Estimated by a model fitted to DFT

| crystal | theory | remark | interfacial work of separation [J m-2] |
|---|---|---|---|
| I4/m CsAgO(100) on Fm-3m Rb2PtCl6(111) | estimated r2SCAN+rVV10 | - | 0.23 |
| Ca(001) on Nb2C(0001) (anti-CdI2 structure) | estimated r2SCAN+rVV10 | this method has passed no lab check, and failed one on pairs that react | 2.23 |
| Pnma SrSnO3(010)/I4/mcm SrS2(112) stack | estimated r2SCAN+rVV10 | - | 1.36 |
| Cmcm FeAl6(001) on I41/amd CaCrO4(100) | estimated r2SCAN+rVV10 | this method failed a lab check: work of separation | 2.24 |
| Pm-3m TmTl(110) on Pm-3m TiTc(110) | estimated r2SCAN+rVV10 | - | 2.99 |
| I-42m Cu2ZnGeSe4(001)/I-4 Cu2ZnSnS4(100) stack | estimated r2SCAN+rVV10 | - | 0.68 |
| I4/mmm Pt2Si(112)/P-3m1 Pr2O3(0001) stack | estimated r2SCAN+rVV10 | this method failed a lab check: work of separation | 1.44 |
| P6222 TaGe2(10-10)/Pm-3m NdCd(100) stack | estimated r2SCAN+rVV10 | - | 2.96 |
| Fm-3m HfO2(110)/Cc Cu2SiS3(010) stack | estimated r2SCAN+rVV10 | - | 1.94 |
| P31c Ge3N4(10-10)/Pnma YScO3(001) stack | estimated r2SCAN+rVV10 | - | 2.81 |
| Pm-3m Ti3AlC(100)/Fm-3m Al(100) stack | estimated r2SCAN+rVV10 | - | 2.6 |
| I41md TaP(101)/Pm-3m HoRh(110) stack | estimated r2SCAN+rVV10 | - | 3.35 |